{"formula": "Tl₄La₃PuS₈", "sg": "R-3m", "xc": "ML-DFT-HSE06", "electronic polarisability [Å³ per formula unit]": 57}
{"formula": "LaVO₄", "sg": "C2/c", "xc": "ML-DFT-HSE06", "electronic polarisability [Å³ per formula unit]": 10}
{"formula": "ZnCr2Se2S2", "sg": "F-43m", "xc": "ML-DFT-r2SCAN", "electronic polarisability [Å³ per formula unit]": 24}
{"formula": "Mg(IO3)2", "sg": "Pa-3", "xc": "ML-DFT-r2SCAN", "electronic polarisability [Å³ per formula unit]": 14}
{"formula": "BaHfSi3Se3S6", "sg": "P-6c2", "xc": "ML-DFT-r2SCAN", "electronic polarisability [Å³ per formula unit]": 53}
{"formula": "Fr₂O₂H₂SeCl₄", "sg": "Cmc2₁", "xc": "ML-DFT-HSE06", "electronic polarisability [Å³ per formula unit]": 26}
{"formula": "TiFeIrGa", "sg": "F-43m", "xc": "ML-DFT-HSE06", "electronic polarisability [Å³ per formula unit]": 11}
{"formula": "MnGaTeO₆", "sg": "Fmm2", "xc": "ML-PBEsol+U", "electronic polarisability [Å³ per formula unit]": 13}
{"formula": "CaNi₂O₅", "sg": "Pmmn", "xc": "ML-r2SCAN+U and HSE06", "electronic polarisability [Å³ per formula unit]": 14}
{"formula": "RuP₃S₉", "sg": "Immm", "xc": "ML-r2SCAN and HSE06", "electronic polarisability [Å³ per formula unit]": 50}
{"formula": "RbMoI6", "sg": "C2/c", "xc": "ML-DFT-HSE06", "electronic polarisability [Å³ per formula unit]": 50}
{"formula": "Ca₂MoWO₆", "sg": "Pma2", "xc": "ML-r2SCAN+U and HSE06", "electronic polarisability [Å³ per formula unit]": 18}
{"formula": "Sr₄MnAlF₁₅", "sg": "Pca2₁", "xc": "ML-r2SCAN+U and HSE06", "electronic polarisability [Å³ per formula unit]": 20}
{"formula": "Na₂LiAl₂(PO₄)₃", "sg": "I4₁/acd", "xc": "ML-DFT-HSE06", "electronic polarisability [Å³ per formula unit]": 17}
{"formula": "ZnBeTe2", "sg": "P-4m2", "xc": "ML-r2SCAN and r2SCAN+rVV10", "electronic polarisability [Å³ per formula unit]": 17}
{"formula": "Ca₅YTa₂CoO₁₃", "sg": "P2₁", "xc": "ML-DFT-HSE06", "electronic polarisability [Å³ per formula unit]": 33}
{"formula": "Ba2Al4BiBSe11", "sg": "C2/c", "xc": "ML-DFT-HSE06", "electronic polarisability [Å³ per formula unit]": 71}
{"formula": "ScZn3SiAg3O8", "sg": "P-3m1", "xc": "ML-DFT-r2SCAN", "electronic polarisability [Å³ per formula unit]": 27}
{"formula": "LaNd₂Zr₃AsP₂O₁₈", "sg": "P312", "xc": "ML-DFT-HSE06", "electronic polarisability [Å³ per formula unit]": 39}
{"formula": "Te₃As₁₀Se₂S₁₀", "sg": "Pmm2", "xc": "ML-DFT-HSE06", "electronic polarisability [Å³ per formula unit]": 85}
{"formula": "AsPOsO₇", "sg": "R-3m", "xc": "ML-DFT-HSE06", "electronic polarisability [Å³ per formula unit]": 15}
{"formula": "Ho₂CuSi₄O₁₂", "sg": "P-1", "xc": "ML-DFT-HSE06", "electronic polarisability [Å³ per formula unit]": 22}
{"formula": "RaTa₂O₆", "sg": "Pmm2", "xc": "ML-DFT-r2SCAN", "electronic polarisability [Å³ per formula unit]": 17}
{"formula": "Pb₂Pu₄O₉F₂", "sg": "Ima2", "xc": "ML-DFT-r2SCAN", "electronic polarisability [Å³ per formula unit]": 37}